ML-RPBE gives a (11-20) slab of rhombohedral Al4As4SZn in R3m a ΔE_O (RPBE) of 0.18 eV.

ML-RPBE gives a (101) slab of orthorhombic dipotassium peroxide (K2O2) in Cmce a RPBE adsorption energy of OOH of 3.13 eV.

ML-RPBE predicts that the (110) surface of KGaSn7 in P-43m has a RPBE adsorption energy of CO of -0.26 eV.

ML-DFT-r2SCAN gives a (001) slab of monoclinic P2Se6TbTl in P21 a r²SCAN adsorption energy of H of 1.03 eV.

an ML model of the study of adsorption in HSE06+D4 (starting from r²SCAN's structures) gives the (11-20) surface of Ca2Fe8P in P-6m2 an energy of adsorption of hydrogen from D4-corrected HSE06 of -0.96 eV.

an ML model of the study of adsorption in HSE06+D4 (starting from r²SCAN's structures) gives the (010) surface of Zn2CoTa2O8 in C2/c an energy of adsorption of sulfur from D4-corrected HSE06 of 0.61 eV.

ML-RPBE predicts that a (01-12) slab of trigonal C6Sn2Zr7 in P-3m1 has a ΔE_H (RPBE) of -0.53 eV.

ML-DFT-r2SCAN gives a (100) slab of orthorhombic GeNiTi in Pnma a r²SCAN adsorption energy of H of -0.81 eV.

ML-RPBE gives a (11-20) slab of hexagonal Ag2LiSb in P63/mmc a ΔE_O (RPBE) of 0.51 eV.

ML-RPBE predicts that a (001) slab of orthorhombic IrPb4 in Fmmm has a ΔE_C (RPBE) of 3.82 eV.

ML-RPBE gives a (010) slab of monoclinic InLa8Ru2 in C2/m a ΔE_H (RPBE) of -0.74 eV.

ML-RPBE gives a (001) slab of triclinic Li7S16Tc12 in P1 a ΔE_C (RPBE) of 3.60 eV.

ML-RPBE gives a (010) slab of orthorhombic Ge2Ni4Y in Pnma a RPBE adsorption energy of OH of -1.27 eV.

an ML model of the study of adsorption in HSE06+D4 (starting from r²SCAN's structures) gives a (010) slab of orthorhombic As28Ge4PSc40Te7 in Immm an E_ads of CO (HSE06+D4) of -0.94 eV.

an ML model of the study of adsorption in HSE06 (starting from r²SCAN's structures) gives the (102) surface of BiZn2PO6 in P-1 an E_ad of H using HSE06 of 0.61 eV.

an ML model of the study of adsorption in HSE06 (starting from r²SCAN's structures) gives a (10-10) slab of hexagonal In2N2Sr in P63/mmc an E_ad of H using HSE06 of -0.76 eV.

ML-DFT-r2SCAN predicts that the (20-21) surface of CaNi4Ga6 in P-6m2 has a r2SCAN-calculated adsorption energy E_ads for CO of -1.82 eV.

an ML model of the study of adsorption in HSE06 (starting from r²SCAN's structures) gives a (041) slab of orthorhombic B4MgMn in Pbam an E_ad of O using HSE06 of -1.66 eV.

ML-DFT-r2SCAN predicts that the (100) surface of Ba2Si in Pnma has a r2SCAN-calculated adsorption energy E_ads for CH3 of 0.46 eV.

an ML model of the study of adsorption in HSE06 (starting from r²SCAN's structures) gives a (010) slab of orthorhombic IrO16Ru7 in Immm an E_ads of H2O (HSE06) of -1.14 eV.

ML-RPBE predicts that the (410) surface of TiSiTe in Pbca has a ΔE_O (RPBE) of -0.76 eV.

ML-RPBE gives the (010) surface of ZnGeSb2 in Pna21 a ΔE_H (RPBE) of 0.28 eV.

ML-RPBE gives the (102) surface of KAuCl4 in P21/c a ΔE_H (RPBE) of 0.06 eV.

ML-RPBE predicts that the (100) surface of Co3ZnSe in Pm-3m has a ΔE_H (RPBE) of -0.27 eV.

ML-DFT-r2SCAN gives a (110) slab of orthorhombic B2C2Mo3Nb in Amm2 a r²SCAN adsorption energy of N of -1.26 eV.

an ML model of the study of adsorption in HSE06 (starting from r²SCAN's structures) gives a (110) slab of orthorhombic B2C2Tc3Ti in Amm2 an E_ad of H using HSE06 of -0.80 eV.

an ML model of the study of adsorption in HSE06 (starting from r²SCAN+rVV10's structures) gives the (010) surface of In2Cu2ZrTe4 in C222 an E_ad of O using HSE06 of 1.16 eV.

an ML model of the study of adsorption in HSE06 (starting from r²SCAN's structures) predicts that the (110) surface of SrNiIn in C2/m has an E_ads of CO (HSE06) of -1.76 eV.

ML-RPBE gives a (111) slab of cubic AlCHo3 in Pm-3m a ΔE_H (RPBE) of -1.03 eV.

ML-RPBE predicts that the (111) surface of NiRhBe2 in Fm-3m has a ΔE_N (RPBE) of -0.26 eV.

an ML model of the study of adsorption in HSE06+D4 (starting from r²SCAN+rVV10's structures) predicts that the (010) surface of Tb3SSe2 in Immm has an E_ads of CO (HSE06+D4) of -0.83 eV.

an ML model of the study of adsorption in HSE06 (starting from r²SCAN's structures) predicts that a (110) slab of monoclinic Ag4In2La3 in C2/m has an E_ads of CO (HSE06) of -1.36 eV.